Machine-learning estimates, not calculations

- β-Si3N4, Nb on the Si site beside Br substituting for N: ML-HSE06 binding energy at E_F = the valence band's top -0.84 eV
- α-Al2O3 (space group R-3c), Zr at a site normally held by Al adjacent to substitutional Sr on the Al site: ML-predicted HSE06 binding energy (positive if they attract) (Sr_Al(-1) + Zr_Al(-1) → Sr_Al–Zr_Al(-2)) -0.02 eV
- cubic ZnS, Ti_Zn-Zn_S pair: ML-predicted HSE06 (remark: shallow levels aren't counted) transition level above valence band (+3/+2) 0.87 eV
- polar orthorhombic HfO2, nearest-neighbour configuration of a single As atom replacing O and Na at an interstitial site: estimated HSE06 binding energy (positive if they attract) (As_O(-1) + Na_i(+1) → As_O–Na_i(0)) 0.42 eV
- 4H-SiC (space group P6₃mc, hexagonal), interstitial vanadium paired with a phosphorus-on-carbon substitution: estimated DFT-HSE06 Eb ((P_C–vanadiumᵢ)⁺ formed from P_C⁺ + vanadiumᵢ⁰, positive if bound) 0.28 eV
- ZnSe, Ga on interstitial sites with charge -1, zinc-blende: estimated r2SCAN activation energy for migration 0.87 eV
- wurtzite GaN, P on N's site next to Te on N's site: ML-predicted HSE06 binding energy of the complex formed via P_N(+1) + Te_N(+2) → P_N–Te_N(+3) 0.67 eV
- LaAlO3 (space group R-3c), interstitial Ni diffusion, rhombohedral, charge 0: ML-HSE06 activation energy for migration 1.18 eV
- 2H-WSe2 (space group P63/mmc), Al_W-Nb_W complex: surrogate HSE06 equilibrium binding energy at the valence band's top 0.26 eV
- zinc-blende GaAs, Mg_Ga substitutional defect as a nearest neighbour of the Cu-on-Ga substitution: surrogate HSE06 (remark: shallow levels aren't counted) E(-2/-3) − E_VBM 0.86 eV
- YOF, W interstitial [+2], rhombohedral: ML-estimated HSE06 migration enthalpy 2.06 eV
- C (space group Fd-3m), nearest-neighbour configuration of Pd occupying one C site and interstitial H: surrogate HSE06 binding energy (positive if they attract) (between neutral defects) 2.22 eV
- quartz (SiO2) (space group P3221), F at an O site beside a Ca atom occupying a Si site: surrogate HSE06 (remark: shallow levels aren't counted) position of the 0/-1 level above the VBM 2.09 eV
- cubic BN, nearest-neighbour pair of one Ge atom in place of a host B atom and C substituting for B: ML-HSE06 binding energy (positive if they attract) (Fermi level at mid-gap) -0.67 eV
- wurtzite AlN, S at a site normally held by N adjacent to one Ta atom in place of a host Al atom: ML-predicted HSE06 (remark: shallow levels aren't counted) (0/-1) level measured from the valence band maximum 4.9 eV
- orthorhombic Si2N2O, complex of B substituting for Si and Mn on the Si sublattice at nearest-neighbour separation: estimated HSE06 (remark: shallow levels aren't counted) transition level above valence band (-2/-3) 4.9 eV
- diamond cubic Si (space group Fd-3m), silver replacing a silicon atom paired with sulfur substituting for silicon: estimated HSE06 reaction energy gain for Ag_Si(0) + S_Si(+2) → Ag_Si–S_Si(+2) 1.42 eV
- hexagonal La2O3, Be replacing a La atom paired with an extra, interstitial Mn atom: ML-estimated HSE06 (remark: shallow levels aren't counted) ε(+3/+2) measured down from the conduction band edge 3.67 eV
- TiO2, Au on interstitial sites, q = +2, anatase: ML-predicted r2SCAN migration energy 1.36 eV
- bulk 2H-MoS2, Ta in interstitial configuration in charge state +1: ML-predicted r2SCAN migration barrier 1.42 eV
- cuprite Cu2O, one Mn atom in an interstitial position in the first coordination shell of the Zr-on-Cu substitution: ML-estimated HSE06 energy gain upon Zr_Cu(+1) + Mn_i(0) → Zr_Cu–Mn_i(+1) 0.76 eV
- zinc-blende GaP (space group F-43m), substitutional I on the P sublattice beside Ca substituting for Ga: surrogate HSE06 charge-neutral pair binding energy 2.54 eV
- HfZrO4 (space group Pc), As on Hf's site next to Ga on Zr's site, an ordered alloy: estimated HSE06 binding energy for E_F pinned at the host's own trapped hole's level 0.39 eV
- monoclinic ZrO2 (space group P21/c), F on O's site next to P on Zr's site: ML-HSE06 binding energy (positive if they attract) (F_O(+1) + P_Zr(-1) → F_O–P_Zr(0)) 0.52 eV